Machine-learning estimates, not calculations

According to ML-predicted HSE06, a complex of substitutional Ga on the Si site and Pd on the Si sublattice at nearest-neighbour separation in silicon has a binding energy with pair and constituents neutral of 1.16 eV.
At the surrogate HSE06 level, an interstitial O atom with a single Ni interstitial as its nearest neighbour in monoclinic HfO2 (P21/c) shows a complex binding energy for total charge +3 of 0.29 eV.
According to estimated HSE06, the As_Si-F_Si complex in 4H-SiC has a binding energy of the pair in charge state -1 of 1.6 eV.
According to ML-HSE06, S substituting for O and interstitial Be on neighbouring sites in β-Ga2O3 (C2/m) has a pair binding energy at total charge 0 of 0.09 eV.
According to ML-predicted HSE06, the Mo_In-Na_In pair in bixbyite In2O3 (Ia-3) has a binding energy of the +2 complex of 1.72 eV.
According to estimated HSE06, the 1NN complex of a single Mn atom replacing Al with substitutional As on the N site in wurtzite AlN has a binding energy (attraction positive) for As_N(0) + Mn_Al(0) → As_N–Mn_Al(0) of 1.03 eV.
According to ML-HSE06, Sc on Si's site next to Ti on Si's site in β-Si3N4 has a defect-pair binding energy for Sc_Si(0) + Ti_Si(0) → Sc_Si–Ti_Si(0) of 0.17 eV.
At the estimated HSE06 level, a Li_Al substitution beside Fe replacing an Al atom in theta-Al2O3 shows a binding energy for Fe_Al(0) + Li_Al(-1) → Fe_Al–Li_Al(-1) of 0.65 eV.
According to surrogate HSE06, Ga on the Ge site paired with an O interstitial in germanium has a Fermi-level-dependent binding energy at the conduction band's bottom of 0.12 eV.
According to estimated hybrid DFT (HSE06), a pair made of F at the O position and the vanadium interstitial in α-quartz SiO2 (P3_221) has a binding energy E_b for E_F at the VBM (positive means attraction) of -1.59 eV.